Estimates for ideal, clean interfaces

Formula, Functional, Remark, Work of separation [J/m²]
Ta₅B₆ (010)/PrCd (110), surrogate r2SCAN+rVV10, -, 3.22
P-6m2 WC(11-20) on P63/mmc V2AlC(0001), surrogate r2SCAN+rVV10, -, 6.19
PrCd (100)/Mg (10-10), surrogate r2SCAN+rVV10, -, 1.53
I-43m Pd16S7(110) on R-3m RbTbS2(10-14), surrogate r2SCAN+rVV10, this method failed a lab check: work of separation, 1.21
La₂O₂Se (0001)/LaOF (101), surrogate r2SCAN+rVV10, -, 1.75
LaRh (010)/Nb₃B₂ (111), surrogate r2SCAN+rVV10, -, 2.53
Mg (10-10)/Ni₂B (101), surrogate r2SCAN+rVV10, -, 2.98
V₂B₃ (010)/TaNi₃ (001), surrogate r2SCAN+rVV10, -, 4.89